Estimated by a model fitted to DFT

- tetragonal BaAu$_2$O$_4$(110) covered by orthorhombic V$_2$C(010): estimated r²SCAN+rVV10 (remark: this method failed a lab check: work of separation) work of separation per unit area 4.3 J/m^2